Approximate values: calculated results with some random noise added.

With exchange and correlation described by approximate r2SCAN+rVV10, the unrelaxed separation energy per unit area for the PtTe–ML arsenene interface is 0.41 J/m².
Estimated ε(0/-1) − E$_{v}$ for the P$_{\mathrm{C}}$–Be$_{\mathrm{C}}$ complex in C (Fd-3m) (approximate DFT-HSE06): 2.0 eV.
Approximate DFT-HSE06 pairing energy (> 0 is attractive) for E$_{F}$ at midgap for interstitial H next to interstitial H in Si2N2O (Cmc21): about 2.4 eV.
With approximate DFT-r2SCAN, the ΔE$_{seg}$ (GaAs bulk → interface) for the In$_{0.25}$Ga$_{0.75}$As/GaAs(001) heterojunction with an interfacial Cu interstitial (0.78×10¹⁴ per cm²) is about -0.08 eV.
Within approximate DFT-HSE06, the pairing energy (> 0 is attractive) for O$_{\mathrm{P}}^{•}$ + S$_{\mathrm{P}}^{•}$ -> (O$_{\mathrm{P}}$-S$_{\mathrm{P}}$)$^{••}$ for the S$_{\mathrm{P}}$–O$_{\mathrm{P}}$ complex in zinc-blende InP (F-43m) comes to about -0.3 eV.
Here the ΔE$_{seg}$ (Si$_{0.5}$Ge$_{0.5}$ bulk → interface) for interstitial Cu at the Si$_{0.5}$Ge$_{0.5}$/Si(110) interface (0.6×10¹⁴ per cm²) (remark: the alloy is an ordered stand-in) is given by approximate DFT-r2SCAN as -0.24 eV.
Within the approximate DFT-HSE06 approximation, the pairing energy (> 0 is attractive) for As$_{\mathrm{Si}}^{•}$ + Ga$_{\mathrm{Si}}$′ -> (As$_{\mathrm{Si}}$-Ga$_{\mathrm{Si}}$)$^{×}$ for the Ga$_{\mathrm{Si}}$–As$_{\mathrm{Si}}$ complex in 4H-SiC takes the value 0.5 eV.
The approximate DFT-r2SCAN result for the ε(+1/0) − E$_{v}$ of the Sc$_{\mathrm{Mg}}$–N$_{\mathrm{O}}$ complex in MgO (Fm-3m) is 1.2 eV.
The entry for the Sc$_{\mathrm{Al}}$–Ca$_{\mathrm{Al}}$ complex in w-AlN records the approximate DFT-HSE06 pairing energy (> 0 is attractive) for E$_{F}$ at midgap as -0.2 eV.
